# Machine-learning estimates for possibly hypothetical materials (not first-principles results)

Sc3InSe6 in Fdd2 by ML-r2SCAN+rVV10 => hole mass 0.65 m_e
Sn2CdTe4 in P-421m by ML-r2SCAN, averaged at 300 K, over all directions => mean hole effective mass m_h* 0.80 m_e
Ra2CdTe3 in Pnma by ML-r2SCAN+rVV10 => hole mass 0.91 m_e
Na3SF in Pnma by ML-r²SCAN => hole mass 1.93 m_e
Li7Be17H14N9 in P-3 by ML-r²SCAN => hole mass 2.03 m_e
TlLiCoO3 in C2/c by ML-r2SCAN+U => hole mass 3.3 m_e
BaTb2PdO5 in P4/mbm by ML-r²SCAN => hole mass 3.21 m_e
Sc3NpP2N8 in P-3m1 by ML-r²SCAN => hole mass 1.94 m_e
ordered Hf0.3125Ti0.6875O2 in I-4m2 by ML-r2SCAN+rVV10, averaged at 300 K => mean hole effective mass m_h* 4.6 m_e
PB4H8Cl in Pbcn by ML-r2SCAN+rVV10 => hole mass 4.6 m_e
TlAs2F7 in P1 by ML-r²SCAN => hole mass 4.3 m_e
Be7As10 in Fdd2 by ML-r²SCAN => hole mass 0.52 m_e
Ca3P6S6N8 in P-3 by ML-r²SCAN => hole mass 1.60 m_e
Rb2Zn3O4 in C2/c by ML-r²SCAN => hole mass 2.45 m_e
Hf7O11N2 in P1 by ML-r²SCAN => hole mass 4.9 m_e
Ca4Bi2S2O7 in P6_3mc by ML-r2SCAN+rVV10 => hole mass 1.86 m_e
C21H21ClO3Zr in R3 by ML-r2SCAN+rVV10 => hole mass 12.9 m_e
Cs2TcH9 in P-62m by ML-r²SCAN => hole mass 11.8 m_e
BaBi2S4 in R-3m by ML-r2SCAN+rVV10 => hole mass 1.00 m_e
AsMoCr2O8·2H2O in C2/m by ML-r²SCAN => hole mass 5.4 m_e
Ba3PtS2 in Immm by ML-r2SCAN+rVV10 => hole mass 0.97 m_e
C7H14INaO6 in C222_1 by ML-r2SCAN+rVV10 => hole mass 7.9 m_e
H3Ga3O6 in P2_1/c by ML-r2SCAN+rVV10 => hole mass 3.7 m_e
HfSnSe3 in Pnma by ML-r2SCAN+rVV10 => hole mass 0.70 m_e